Estimates from a network trained on simulations for known or invented materials.

an ML model of a dielectric-dependent hybrid with spin–orbit coupling run on LaScO3/KNb0.5Sb0.5O3 on KTa0.75Nb0.25O3(001) (remark: this method failed a lab check) finished: valence band offset (LaScO3 relative to KNb0.5Sb0.5O3) = 0.33 eV
ML-r²SCAN run on Zr3MoN6 in Pmn2_1, (110) slab finished: E_vac − E_VBM = 5.54 eV
ML-HSE06 run on amorphous Ga27Sb9Te64 (remark: a learned potential made the glass) finished: estimated band gap E_g excluding band-tail states = 1.48 eV
ML-r²SCAN+rVV10 run on Tl2MgSnS4 in I-42m finished: electron band mass = 0.44 m_e
ML-r²SCAN run on ordered SrSe0.2S0.8 in I4/mmm (remark: without LO-TO splitting) finished: ω_max(Γ) = 249 cm-1
ML-r²SCAN run on chalcopyrite zinc tin antimonide finished: high-frequency dielectric constant ε_∞ (r2SCAN) = 17.2
ML-r²SCAN run on elemental ruthenium in P6_3/mmc, dilute Si dopant finished: solution energy relative to the elemental solute = -0.48 eV
ML-r²SCAN+rVV10 with HSE06 band edges run on Fm-3m Ag(111) on Cmcm InPO4(001) (remark: this method failed a lab check) finished: E_c − E_F at the interface = 2.50 eV